ML-r2SCAN+rVV10 predicts that Ag₄Rb₃NaBr₈ (space group R-3m) has a mh* of 2.0 m_0.

ML-r2SCAN+rVV10 gives C₄H₁₄N₂O₁₁S₂U (space group C2/c) a formation energy per atom of -1.1 eV per atom.